Predictions of a model fitted to DFT for possibly hypothetical materials (not calculations)

crystal & method & remark & formation energy relative to the pure elements [eV per atom] \\
\hline
Si-Se-Ge glass (35 at.% Se and 9 at.% Ge, balance Si) & ML-r2SCAN+rVV10 & a learned potential made the glass & -0.1 \\
hafnium lead oxide glass (Hf₀.₆Pb₀.₄O₁.₆) & ML-r2SCAN+rVV10 & a learned potential made the glass & -2.9 \\
amorphous Si77B12Al11 oxynitride with 71% N & ML-r2SCAN+rVV10 & a learned potential made the glass & -1.5 \\
Ta-Hf-Zr-O glass (cation ratio Ta:Hf:Zr = 81:16:3) & ML-r2SCAN+rVV10 & a learned potential made the glass & -3.1 \\
non-crystalline Fe-P-B (11 at.% P and 8 at.% B, balance Fe) & ML-DFT-r2SCAN & a learned potential made the glass & 0.0 \\
O-Ti-Sb glass (19 at.% Ti and 4 at.% Sb, balance O) & ML-r2SCAN+rVV10 & a learned potential made the glass & -2.8 \\
N-Fe-Zr glass (40 at.% Fe and 9 at.% Zr, balance N) & ML-DFT-r2SCAN & a learned potential made the glass & -0.4 \\
amorphous Co35B60Y5 & ML-DFT-r2SCAN & a learned potential made the glass & -0.1 \\
Se-As-In glass (35 at.% As and 21 at.% In, balance Se) & ML-r2SCAN+rVV10 & a learned potential made the glass & -0.3 \\
amorphous C50H39La11 at 2.226 g/cm³ & ML-r2SCAN+rVV10 & a learned potential made the glass & -0.1 \\
Hf₂₁.₄Si₁₃.₁O₅₈.₃N₇.₂ glass & ML-r2SCAN+rVV10 & a learned potential made the glass & -3.2 \\
aluminum silicon phosphorus oxide glass (Al₀.₆₇Si₀.₁₉P₀.₁₄O₁.₇₃₅) & ML-r2SCAN+rVV10 & a learned potential made the glass & -3.0 \\
silicon aluminum boron oxide glass (Si₀.₇Al₀.₂B₀.₁O₁.₈₅) & ML-r2SCAN+rVV10 & a learned potential made the glass & -2.9 \\
amorphous As39Si18Sb12Se31 & ML-r2SCAN+rVV10 & a learned potential made the glass & -0.1 \\
Se-Ge-Ga-O glass (23 at.% Ge, 20 at.% Ga and 16 at.% O, balance Se) & ML-r2SCAN+rVV10 & a learned potential made the glass & -0.6 \\
zinc germanium oxide glass (Zn₀.₆₄Ge₀.₃₆O₁.₃₆) & ML-r2SCAN+rVV10 & a learned potential made the glass & -1.7 \\
(In₀.₄₆Y₀.₃₉Ga₀.₁₅)₂O₃ glass & ML-r2SCAN+rVV10 & a learned potential made the glass & -2.6 \\
amorphous Si81Ti11B8 oxynitride with 64% N & ML-r2SCAN+rVV10 & a learned potential made the glass & -1.7 \\
Se-S-Sb-Ge glass (34 at.% S, 20 at.% Sb and 4 at.% Ge, balance Se) & ML-r2SCAN+rVV10 & a learned potential made the glass & -0.1 \\
amorphous W20Ge10Se36Te34 & ML-r2SCAN+rVV10 & a learned potential made the glass & -0.2 \\
amorphous Hf71Ge29 oxynitride with 65% N & ML-r2SCAN+rVV10 & a learned potential made the glass & -2.0 \\
Hf₂₂.₈La₁₁.₆Sr₃O₅₆.₄N₆.₃ glass & ML-r2SCAN+rVV10 & a learned potential made the glass & -3.5 \\
tellurium lanthanum oxide glass (Te₀.₆₁La₀.₃₉O₁.₈₀₅) & ML-r2SCAN+rVV10 & a learned potential made the glass & -2.1 \\
amorphous Mg66Cr27Hf7 oxide & ML-r2SCAN+rVV10 & a learned potential made the glass & -2.8 \\
amorphous Si57Al43 oxynitride with 26% N & ML-r2SCAN+rVV10 & a learned potential made the glass & -2.5 \\
Ge-Si-Se-Ga glass (31 at.% Si, 16 at.% Se and 12 at.% Ga, balance Ge) & ML-r2SCAN+rVV10 & a learned potential made the glass & 0.0 \\
tin aluminum tungsten oxide glass (Sn₀.₄₂Al₀.₃₉W₀.₁₉O₁.₉₉₅) & ML-r2SCAN+rVV10 & a learned potential made the glass & -2.3 \\
In-Ge-Si-O glass (cation ratio In:Ge:Si = 83:10:7) & ML-r2SCAN+rVV10 & a learned potential made the glass & -1.9 \\
amorphous Al45N44H11 at 2.370 g/cm³ & ML-r2SCAN+rVV10 & a learned potential made the glass & -1.5 \\
zinc tin gallium aluminum oxide glass (Zn₀.₄Sn₀.₂₆Ga₀.₂Al₀.₁₄O₁.₄₃) & ML-r2SCAN+rVV10 & a learned potential made the glass & -2.0 \\
yttrium tantalum silicon oxide glass (Y₀.₄₅Ta₀.₃₁Si₀.₂₄O₁.₉₃) & ML-r2SCAN+rVV10 & a learned potential made the glass & -3.4 \\
non-crystalline W-Hf (35 at.% Hf, balance W) & ML-DFT-r2SCAN & a learned potential made the glass & 0.3 \\